The (10-1) facet of RbSeO2F [P2_1/m, #11] (from the bulk band edges) was studied in ML-DFT (r2SCAN), where its IP equals 6.40 eV.
Within ML-DFT (r2SCAN), the (11-20) facet of ZrScMgYO6 [R3, #146] (from the bulk band edges) is found to have an IP of 6.96 eV.
Within ML-DFT (r2SCAN), the (10-2) facet of Be8CaSrSe5O5 [P-1, #2] (from the bulk band edges) is found to have an IP of 5.58 eV.
The (110) facet of Cd2HgTe2S [Cmc2_1, #36] (from the bulk band edges) was studied in ML-hybrid DFT (HSE06), where its IP equals 5.75 eV.
The (110) facet of Sn4AuK3 [Pmmn, #59] (from the bulk band edges) was studied in ML-hybrid DFT (HSE06), where its IP equals 2.76 eV.
Within ML-DFT (r2SCAN), the (211) facet of La2Sr29O32 [I4/mmm, #139] (from the bulk band edges) is found to have an IP of 3.70 eV.
The (101) facet of Ca2P2S7 [C2/m, #12] (from the bulk band edges) was studied in ML-DFT (r2SCAN), where its IP equals 6.22 eV.
The (011) facet of LuInSb2S6 [P-1, #2] (from the bulk band edges) was studied in ML-hybrid DFT (HSE06), where its IP equals 5.96 eV.
Within ML-r2SCAN+rVV10, the (01-12) facet of DyCsTe2 [R-3m, #166] (from the bulk band edges) (remark: 4f levels left out) is found to have an IP of 4.39 eV.
Within ML-DFT (r2SCAN), the (105) facet of potassium tetrafluorocobaltate(II) (K2CoF4) [I4/mmm, #139] (from the bulk band edges) is found to have an IP of 4.71 eV.
The (010) facet of strontium pyroniobate (Sr2Nb2O7) [C2/m, #12] (from the bulk band edges) was studied in ML-DFT (r2SCAN), where its IP equals 5.54 eV.
The (01-12) facet of CrCdF6 [R-3, #148] (from the bulk band edges) was studied in ML-hybrid DFT (HSE06), where its IP equals 10.08 eV.
Within ML-DFT (r2SCAN), the (001) surface of Ag2Mo2O7 [P-1] (from the bulk band edges) is found to have an IP of 6.68 eV.
Within ML-DFT (r2SCAN), the (100) facet of potassium ozonide (KO3) [Aea2, #41] (from the bulk band edges) is found to have an IP of 4.88 eV.
The (210) facet of CdHgSi2As4 [I-4, #82] (from the bulk band edges) was studied in ML-DFT (r2SCAN), where its IP equals 5.09 eV.
Within ML-hybrid DFT (HSE06), the (11-1) facet of C8H10Na2N2Zn [C2/c, #15] (from the bulk band edges) is found to have an IP of 6.46 eV.